Estimated by a model fitted to DFT

fluorite CaF2, N on F's site next to Y on Ca's site / ML-HSE06 / fixed-charge binding energy for N_F(-1) + Y_Ca(+1) → N_F–Y_Ca(0) 1 eV